Approximate values from a learned model for possibly hypothetical materials:

We ran ML-r2SCAN+rVV10 on tetragonal Ac2NPoF in I-4m2, tetragonal and found that its estimated band gap is 1.45 eV.

When monoclinic Nb2GeTe4 in P21/c, monoclinic is calculated with ML-r2SCAN+rVV10, the estimated band gap is 0.00 eV.

We ran ML-r2SCAN+rVV10 on Sr2IrBi2 in C2/m and found that its estimated band gap is 0.00 eV.

When orthorhombic NbRbSe2 in Pnma, orthorhombic is calculated with ML-r2SCAN+rVV10, the estimated band gap is 0.15 eV.